formula  symmetry  case  functional  remark  result
Al0.75Ga0.25As0.5P0.5/GaAs0.5P0.5 interface, (001) orientation, at the in-plane lattice constant of GaAs  -  -  ML-HSE06 with spin–orbit coupling  this method failed a lab check  conduction band offset of GaAs0.5P0.5 with respect to Al0.75Ga0.25As0.5P0.5 0.28 eV
YTaO4  P2/c  -  ML-HSE06  -  static k value 15.8
monolayer BiOCl on Cd(10-10)  -  -  ML-r²SCAN+rVV10 with HSE06 band edges  this method failed a lab check  n-SBH -0.29 eV
LiAgMnZn3Al2O8  P2  -  ML-r2SCAN  -  estimated band gap 0.77 eV
tetragonal Nb5Ge3  -  -  ML-r²SCAN, from the Fermi surface  -  direction-averaged plasma frequency 3.16 eV
NaIn3S5  Pbam  -  ML-r2SCAN  -  E_form -0.90 eV atom⁻¹
TlSc2PS2  P-3m1  -  ML-r²SCAN and r²SCAN+rVV10  -  optical dielectric constant 9.5
Ag2SiS3  C2/c  -  ML-r²SCAN+rVV10  -  average LTC at 300 K excluding isotope scattering, from r2SCAN Boltzmann transport calculations 0.50 W/(m K)
BeS  F-43m  native sulfur interstitial, in the growth that favours it most  ML-r²SCAN with HSE06 band edges  further charges may be stable  formation energy for EF in the middle of the band gap 4.13 eV
non-crystalline SiC0.29N1.935 (density 2.818 g/cm³)  -  -  ML-r²SCAN+rVV10  a learned potential made the glass  formation energy E_f -0.87 eV atom⁻¹
NdBi2TiNbO9  P-1  -  ML-r²SCAN+U  without LO-TO splitting  highest Γ-point phonon frequency 839 cm⁻¹
Zn2Nb2Se5  P3m1  -  ML-HSE06  -  estimated band gap 0.08 eV
ZrRuSi contact on 4H-SiC (000-1)  -  -  ML-r2SCAN  -  interfacial energy γ 1.70 J m-2
Na (110) in contact with YAlO3 (010) (orthorhombic perovskite structure)  -  -  ML-r²SCAN+rVV10  this method failed a lab check  work of separation 1.71 J m-2
K2TiSe3  C2/c  -  ML-HSE06  -  estimated band gap 1.66 eV
CaTi2As3Pt11  P63/mmc  (10-14) surface  an ML model of the study of adsorption in HSE06+D4 (starting from r²SCAN's structures)  -  H* adsorption energy ΔE_ads (hybrid DFT, HSE06+D4) -0.84 eV
non-crystalline tantalum boron oxide (Ta0.56B0.44O2.06)  -  -  ML-r²SCAN+rVV10  a learned potential made the glass  Young's modulus 72 GPa
RhAuAl2(102) surface  P4/mmm  -  ML-RPBE  -  O adsorption energy (RPBE) -0.57 eV
AgZnCrF6  P-31c  -  ML-r²SCAN and HSE06  -  static k value 5.85
1L GaTe/CoSi2 (110) interface  -  -  ML-r²SCAN+rVV10  -  rigid work of separation 0.65 J m-2
ZrNiSn  Pnma  -  ML-r2SCAN  -  bare plasma frequency ωpl 1.58 eV
non-crystalline B19.6Zr9.6Si9.2O51.2N10.5  -  -  ML-r²SCAN with HSE06's shift  a learned potential made the glass; this method failed a lab check  estimated Tauc gap energy ET 4.60 eV
amorphous HfSiO4/GaY interface, with 4.5 O/nm² at the interface  -  -  ML-r2SCAN  a learned potential made the glass; this method failed a lab check  effective work function 3.79 eV
KCoCrSe3  P21/m  -  ML-r²SCAN+rVV10  -  effective mass of holes 2.06 m₀
Cu21Ni2GePd18  R3  -  ML-r2SCAN  -  estimated band gap 0.00 eV
non-crystalline Te-S-Y (11 at.% S and 8 at.% Y, balance Te)  -  -  ML-r²SCAN+rVV10  a learned potential made the glass  formation energy E_f -0.07 eV atom⁻¹
SiF4  Pbcn  -  ML-r2SCAN  -  estimated band gap 7.71 eV
Zr3Bi2N3(110) surface  I4/mmm  -  ML-r2SCAN  -  workfunction 3.70 eV
NdTl4InHg2O8(104) surface  P4/mmm  -  ML-r2SCAN  -  surface energy 0.35 J m-2
film of trigonal GeO2 (10-10) on rhombohedral Al2O3 (0001)  -  -  ML-r²SCAN+rVV10  this method failed a lab check  work of separation 2.47 J m-2
C4H13Cl2N5O2  C2/c  vacant chlorine site  ML-r²SCAN with HSE06 band edges  further charges may be stable  (-/0) acceptor level above the valence band 4.75 eV
TlInTe2  I-42d  (110) surface  ML-r²SCAN+rVV10  -  surface energy 0.32 J m-2